These calculated values have been blurred a little, so none is exact

Crystal; Space group; System; Theory; Remark; Result
diamond-cubic Ge; Fd-3m; Ga on Ge's site next to N on Ge's site; approximate hybrid DFT (HSE06); -; (−1/−2) defect level below the bottom of the conduction band -0.09 eV
monoclinic Ga2O3; -; calcium-for-gallium substitution neighboring a zinc-for-gallium substitution; approximate hybrid DFT (HSE06); the host may rearrange around Ca_Ga–Zn_Ga(+1); (+1/0) defect level below the bottom of the conduction band 3.68 eV
m-ZrO2; -; nitrogen-for-oxygen substitution neighboring a titanium-for-zirconium substitution; approximate hybrid DFT (HSE06); -; (+4/+3) defect level below the bottom of the conduction band 3.71 eV
4H-SiC; -; gallium-for-silicon substitution neighboring oxygen in an interstitial position; approximate hybrid DFT (HSE06); -; (−1/−3) defect level below the bottom of the conduction band 0 eV
hexagonal La2O3; P-3m1; Al on La's site next to Ge on La's site; approximate hybrid DFT (HSE06); -; (+1/−1) defect level below the bottom of the conduction band 2.18 eV
HfO2; Pca2_1; hafnium vacancy; approximate hybrid DFT (HSE06); "the host may rearrange around v_Hf(-1); v_Hf can rearrange into a lower defect"; (−1/−2) defect level below the bottom of the conduction band 3.85 eV